ML estimates for possibly hypothetical materials (not calculations):

Ag4In2Mg [P6/mmm]
functional: ML-r²SCAN
E_form: -0.05 eV atom⁻¹

Sc₂Zn₆Hg₃WO₁₆ [C2/c]
functional: ML-r²SCAN+rVV10
E_form: -1.79 eV atom⁻¹

RbBiO₂ [R3̄m]
functional: ML-r²SCAN+rVV10
E_form: -1.41 eV atom⁻¹

Cu₂BeCdSeS₃ [Pc]
functional: ML-HSE06
E_form: -0.56 eV atom⁻¹

CuMn₂GeSe₄ [I4̄2m]
functional: ML-r²SCAN
E_form: -0.50 eV atom⁻¹

MgGaN [R3̄m]
functional: ML-r²SCAN
E_form: -0.53 eV atom⁻¹

Si₂BAs [P4̄2c]
functional: ML-r²SCAN
E_form: -0.05 eV atom⁻¹

CeBiMn₆Si₈O₃₂ [I4̄2m]
functional: ML-r²SCAN
E_form: -2.47 eV atom⁻¹

Li5Ru4F [R-3m]
functional: ML-r²SCAN+rVV10
E_form: -0.51 eV atom⁻¹

SrMg₈Al₄ [I4/mmm]
functional: ML-r²SCAN
E_form: -0.07 eV atom⁻¹

ordered Zr₀.₀₆₂₅Ti₀.₉₃₇₅S₂ [R3̄m]
functional: ML-r²SCANh
E_form: -1.54 eV atom⁻¹

Na2PbMnF6 [P21/c]
functional: ML-r²SCAN+U
E_form: -2.83 eV atom⁻¹